crystal & symmetry & case & theory & remark & ionization potential (IP) [eV] \\
\hline
NaLiY2S4 & Imma & (010) surface & ML-r2SCAN+rVV10 & - & 5.57 \\
Cd₂HgRb₂Se₄ & Ibam & (001) slab & ML-r2SCAN+rVV10 & - & 3.41 \\
Ce2NHCl2 & Ibam & (010) surface & ML-r²SCAN & - & 3.79 \\
TiC₂O₆ & R3̄ & (0001) slab & ML-r2SCAN+rVV10 & - & 8.16 \\
Zn₂HgSi₃As₆ & Fdd2 & (010) slab & ML-r²SCAN & - & 5.33 \\
AlGaLi₂Se₄ & I4̄ & (102) slab & ML-r2SCAN+rVV10 & - & 6.00 \\
SnZnSiO₅ & P2₁/c & (121̄) slab & ML-r²SCAN & - & 7.19 \\
NbMnSr₂O₆ & C2/m & (201) slab & ML-r²SCAN & - & 3.82 \\
β-NaBH₄ & P4₂/nmc & (001) slab & ML-r²SCAN & - & 7.37 \\
NpSr₂K₃Se₆ & C2/m & (010) slab & ML-r²SCAN & - & 4.09 \\
LaBBr₆ & P1̄ & (010) slab & ML-r²SCAN & - & 7.41 \\
PtBa₂GeO₆ & Fm3̄m & (100) slab & ML-r2SCAN+U & - & 3.98 \\
Y₂NiO₄ & Pnma & (001) slab & ML-r²SCAN & - & 5.25 \\
Co4UO7 & F-43m & (110) surface & ML-r²SCAN & - & 4.92 \\
V₄SrBaN₈ & P3̄1m & (0001) slab & ML-r²SCAN & - & 3.67 \\
Zr₃MgLa₂Ba₂O₁₂ & R3̄ & (112̄6) slab & ML-r²SCAN & - & 5.06 \\
Sc₃H₃Se₂O₄ & P2₁/m & (001) slab & ML-r²SCAN & - & 4.64 \\
Ga₂Te₂Se & Cc & (010) slab & ML-r²SCAN & - & 5.41 \\
CaLa2F8 & I-42m & (103) surface & ML-r²SCAN & - & 8.51 \\
Ge5Si3 & P-43m & (100) surface & ML-r²SCAN & - & 4.97 \\
Cr₂AlErRb₂O₇ & P1̄ & (013̄) slab & ML-r²SCAN & 4f levels left out & 2.86 \\
SnGa₂MgN₄ & Pc & (010) slab & ML-r2SCAN+rVV10 & - & 5.33 \\
VSb₃O₇ & P1̄ & (110) slab & ML-r²SCAN & - & 5.95 \\
WThO₄ & P2₁/c & (001) slab & ML-r²SCAN & - & 4.09 \\
Cu4ZnGe2S7 & Cc & (010) surface & ML-r²SCAN & - & 5.29 \\
Ga₄Sc₂O₉ & C2/m & (100) slab & ML-PBEsol & - & 6.77 \\
Cs₅SiBiZn₂ & P2₁/m & (101) slab & ML-r²SCAN & - & 1.73 \\
Gd8MnGa7O24 & P21/c & (100) surface & ML-r²SCAN & - & 4.91 \\
HfCa₆TeSe₇ & P1̄ & (31̄1) slab & ML-r2SCAN+rVV10 & - & 4.98 \\
Al₂SrBa₂N₄ & R3̄m & (112̄6) slab & ML-r²SCAN & - & 1.85 \\
Y₂O₃ & R3̄ & (213̄4) slab & ML-r²SCAN & - & 4.64 \\
Be₄SiN₄ & P4̄3m & (221) slab & ML-r²SCAN & - & 5.34 \\